Within ML-DFT-r2SCAN, Ca3Ga3N5 (P-1) is found to have a G-modulus of 58 GPa.

Within ML-DFT-r2SCAN, BaAu2InGe (P4/nmm) is found to have a G-modulus of 25.9 GPa.

NaBiIr2O5 (Cmcm) was studied in ML-r2SCAN+U, where its G-modulus equals 50 GPa.

Within ML-DFT-r2SCAN, tetragonal GaPt (P4/nmm, tetragonal) is found to have a G-modulus of 45.6 GPa.

Within ML-DFT-r2SCAN, orthorhombic Y$_6$Ag$_5$Al (Cmmm, orthorhombic) is found to have a G-modulus of 30.1 GPa.

Within ML-DFT-r2SCAN, orthorhombic KPt$_2$O$_4$ (Pnma, orthorhombic) is found to have a G-modulus of 53 GPa.

trigonal Y$_4$CoPd$_3$Sb$_4$ (P-3, trigonal) was studied in ML-r2SCAN+rVV10, where its G-modulus equals 48.1 GPa.

orthorhombic antimony oxysulfide (Sb$_2$OS$_2$) (P222$_1$, orthorhombic) was studied in ML-DFT-r2SCAN, where its G-modulus equals 12.8 GPa.

Within ML-r2SCAN+rVV10, CrNb2S6 (C2/m) is found to have a G-modulus of 22.8 GPa.

Within ML-r2SCAN+rVV10, monoclinic Ba$_2$SiSe$_5$ (Cm, monoclinic) is found to have a G-modulus of 13.1 GPa.

Within ML-DFT-r2SCAN, Sc9O3N7 (Cm) is found to have a G-modulus of 133 GPa.

monoclinic B$_2$Mo$_2$O$_9$ (P2$_1$/m, monoclinic) was studied in ML-DFT-r2SCAN, where its G-modulus equals 34.8 GPa.